Approximate values: calculated results with some random noise added.

Turning to Te substituting for Ge or Si at the Si/Si₀.₇₅Ge₀.₂₅(001) interface (impurity sheet density 1.66×10¹⁴ cm⁻²) (remark: the alloy is an ordered stand-in), the approximate HSE segregation energy relative to bulk silicon amounts to 0.03 eV.
In this work, the shift in the Schottky barrier for electrons for Sb substituting for Si in plane 1 (site 1, 4 Si neighbors) at the a-Ni₀.₅₀Si₀.₅₀/Si interface, sample 3 at the approximate r2SCAN (VASP, relaxed) level is about -0.27 eV.
Approximate HSE | a C atom occupying a B lattice site neighboring a Si atom occupying a B lattice site in h-boron nitride | pairing energy (neutral defects, positive if bound) | 0.8 eV
At the approximate HSE level, the (6+/5+) CTL below the CBM for a N atom occupying an O lattice site neighboring a Ta atom occupying a Zr lattice site in m-zirconia (remark: N_O–Ta_Zr(+6) may not be converged) is about 4.70 eV.
For the pairing energy (neutral defects, positive if bound) of Cl on O's site next to Hf on Al's site in alpha-Al2O3 (R-3c) (remark: Cl_O–Hf_Al(0) has rearranged away from the named sites; the host may rearrange around Cl_O–Hf_Al(0)), approximate HSE yields about 1.95 eV.
The approximate HSE06 (VASP, unrelaxed, k points: 2) result for the shift in the Schottky barrier for electrons of the B_Si defect coordinated to 3 Co and 2 Si at site 3 in plane 1 of Si/a-Co₀.₅₀Si₀.₅₀ junction sample 4 is 0.41 eV.
Estimated segregation energy relative to bulk silicon for Sb in place of Ge or Si at the interface of Si0.5Ge0.5 on Si(111) (1.95×10¹⁴ per cm²) (remark: the alloy is an ordered stand-in) (approximate HSE): about 0.0 eV.
Turning to a Sc atom occupying a Si lattice site neighboring a vacancy on the C sublattice in 4H-silicon carbide, the approximate HSE pairing energy (neutral defects, positive if bound) amounts to 4.5 eV.
Method: approximate r2SCAN+rVV10 with HSE06 band edges; property: ΔEc (PtTe₂ relative to PtS₂); structure: a vertical PtTe₂/PtS₂ heterostructure of monolayers; value: 0.38 eV.
Modelling In substituting for Si in plane 1 (site 2, 1 Ti, 1 Ge and 3 Si neighbors) of the amorphous Ti₀.₅₀(Si,Ge)0.50/Si₀.₅Ge₀.₅ interface (wide sample 9) with approximate r2SCAN (Ansatz, unrelaxed), one finds that the shift in the Schottky barrier for electrons is about 0.14 eV.
The entry for a F atom occupying an O lattice site neighboring the O self-interstitial in β-gallium oxide (remark: the host may rearrange around F_O–O_i(+2); the host may rearrange around F_O–O_i(+1)) records the approximate HSE (2+/1+) CTL below the CBM as 3.08 eV.
As for interstitial F next to interstitial F in wurtzite GaN (P63mc), the (1−/2−) CTL above the VBM with approximate r²SCAN comes out at 1.34 eV.
Within the approximate HSE approximation, the pairing energy (neutral defects, positive if bound) for an Al atom occupying an In lattice site neighboring an Al atom occupying an In lattice site in bixbyite indium oxide (Ia-3) takes the value about -0.13 eV.
At the approximate r2SCAN (Ansatz, on a learned potential's structure, mesh ang: 32) level, the segregation energy per point defect for a Σ17(410) grain boundary in Cu, second form, with C in hole 2 is -0.5 eV.
